ML-HSE06 gives nitrogen at the oxygen position (N$_\text{O}$) in ordered Mg$_{0.5}$Hg$_{0.5}$O [R$\bar{3}$m] (remark: further charges may be stable) a transition level above valence band (+1/0) of 0.8 eV.
ML-r2SCAN predicts that glassy Sn$_{0.74}$Zn$_{0.15}$Si$_{0.11}$O$_{1.85}$ (remark: a learned potential made the glass) has a static dielectric constant of 14.
ML-r2SCAN predicts that Pb-doped Ag at 500 K has a free energy of segregation to grain boundaries of -0.3 eV.
ML-r2SCAN gives WCr$_2$B$_6$ [P6/mmm] a formation energy of -0.3 eV per atom.
ML-r2SCAN predicts that the (010) facet of RaO$_3$ [Aea2] (from the bulk band edges) has an ionization energy of 4.5 eV.
ML-r2SCAN gives the (110) surface of PdSeO4 [C2/c] (from the bulk band edges) an ionization energy of 7.1 eV.
ML-r2SCAN predicts that the (001) surface of NaLi3Nb4O12 [P2/m] has an ionization energy of 6.8 eV.
ML-r2SCAN gives amorphous Fe60Ni24Y16 (remark: a learned potential made the glass; the modulus is about 15% above a fully relaxed glass's) a Young's modulus of 99 GPa.
ML-r2SCAN predicts that Ge$_3$HfO$_8$ [P3$_2$21] has an electronic permittivity of 3.0.
ML-r²SCAN+rVV10 with HSE06 band edges gives the Ag(111)/ML ZrNCl contact (remark: this method failed a lab check) an electron barrier of 0.1 eV.
ML-r2SCAN predicts that amorphous Si48B26Al26 oxide (remark: a learned potential made the glass) has a static dielectric constant of 4.4.
ML-HSE06 gives Ag$_5$Rh$_2$F$_{12}$ [C2/m] a predicted band gap of 1.0 eV.